Q: What does ML-r2SCAN + SOC give for Zn3Sc2O5Se (space group P4/mmm)?
A: The coefficient α of the linear-in-k spin splitting in the conduction band is 0.0000 eV Å.

Q: What does ML-r2SCAN + SOC give for Rb6SrCl8 (space group No. 225)?
A: The coefficient α of the linear-in-k spin splitting in the conduction band is 0.0000 eV Å.

Q: What does ML-r2SCAN + SOC give for Na3Sc3PdSe8 (space group No. 166)?
A: The coefficient α of the linear-in-k spin splitting in the conduction band is 0.0000 eV Å.

Q: What does ML-r2SCAN + SOC give for Ba3ZrAs4 (space group No. 62)?
A: The coefficient α of the linear-in-k spin splitting in the conduction band is 0.0000 eV Å.

Task: estimate the ML-r2SCAN + SOC result for C3S2IBr (space group No. 7).
Answer: coefficient α of the linear-in-k spin splitting in the conduction band 0.1181 eV Å

Q: What does ML-r2SCAN + SOC give for C12H19NAuSi (space group P-1)?
A: The coefficient α of the linear-in-k spin splitting in the conduction band is 0.0000 eV Å.

Task: estimate the ML-r2SCAN + SOC result for C5H5CdPN6O (space group P21/c).
Answer: coefficient α of the linear-in-k spin splitting in the conduction band 0.0000 eV Å

Q: What does ML-r2SCAN + SOC give for KCo3(SO4)2(OH)6 (space group R-3m)?
A: The coefficient α of the linear-in-k spin splitting in the conduction band is 0.0000 eV Å.

Q: What does ML-r2SCAN + SOC give for C20H15FN2O2 (space group No. 2)?
A: The coefficient α of the linear-in-k spin splitting in the conduction band is 0.0000 eV Å.

Task: estimate the ML-r2SCAN + SOC result for K2ScIO6 (space group No. 225).
Answer: coefficient α of the linear-in-k spin splitting in the conduction band 0.0000 eV Å

Q: What does ML-r2SCAN + SOC give for SrBiCl5 (space group No. 15)?
A: The coefficient α of the linear-in-k spin splitting in the conduction band is 0.0000 eV Å.

Q: What does ML-r2SCAN + SOC give for C22H24O6V2 (space group No. 2)?
A: The coefficient α of the linear-in-k spin splitting in the conduction band is 0.0000 eV Å.